Estimates, from a fitted model

# ML-estimated static relative permittivity; ML-estimated formation enthalpy [eV atom⁻¹]; ML-estimated bandgap [eV]
ZnGaF5 = 7.0 -2.81 7.76
Zn0.62Cd0.38O = 10 -1.59 2.69
Sr4GdB3O10 = 11 -3.25 5.82
LaZrTaBi2O9 (Pbam) = 110 -2.72 3.35
Ba2TbCe0.018Nb0.9I0.1O6.036 = 40 -3.35 3.59
Sr4ErB3O10 = 10 -3.25 5.97
Ca2Si2NiO7 = 11 -3.01 5.19
Ba0.75Sr2.25As2O8 = 14 -2.64 5.21
MgSiS3 = 9 -1.21 4.10
KClS4 = 7.2 -0.61 2.59
MgTiNb2O8 = 25 -3.06 3.63
CuCd(MoO4)2 = 14 -1.70 2.13
NdNbS4 = 20 -1.60 1.57
K2Sn2O5 = 9 -1.93 3.51
Cs2K2MoI2Cl6 = 6.2 -1.69 1.93
Rb0.97Cs0.03Cl = 4.8 -2.25 8.33
KV2Br3O13 (Ima2) = 12 -0.86 2.40
ErMnN3 = 22 -0.86 1.17
Cs0.98K0.02 = 3.9 -0.09 3.51
Na2TiNiO4 = 13 -2.32 2.64
Pr2CoMnO6 = 18 -2.80 1.22
LaGdO3 = 28 -3.78 5.60
PbTi0.41Hf0.59O3 = 290 -2.64 3.61
HgBr0.05I0.95 = 16 -0.32 2.26